# Surrogate-model predictions

titanium(III) oxyfluoride [Pmn2_1], F vacancy diffusion, ion charge: -1, path: the easiest
functional: ML-r2SCAN on a learned potential's paths
diffusion barrier: 0.97 eV

Zr8Ge3B9C4 [Cm], (31-3)-oriented surface
functional: ML-r²SCAN
surface energy σ: 1.98 J/m²

P-6m2 WC(10-10) on Pa-3 PtP2(110)
functional: ML-r2SCAN+rVV10 with HSE06 band edges
remark: this method failed a lab check
electron injection barrier: 0.72 eV

Si6OsPt15W [Cm], (010)-oriented surface
functional: ML-r²SCAN
E_vac − E_F: 5.17 eV

platinum manganese [R-3m], Mn vacancy diffusion, path: the easiest
functional: ML-r2SCAN on a learned potential's paths
diffusion barrier: 1.08 eV

Sr3Nb2O7 (strontium niobium oxide) [I4/mmm], (118)-oriented surface
functional: ML-r2SCAN+rVV10
E_vac − E_F: 2.44 eV

LiSrN (lithium strontium nitride) [P4_2/mmc], (101)-oriented surface, from the bulk band edges
functional: ML-HSE06
ionization energy: 2.39 eV

Sn(100)–single-layer PtSe2 interface
functional: ML-r2SCAN+rVV10 with HSE06 band edges
remark: this method failed a lab check
electron injection barrier: 0.71 eV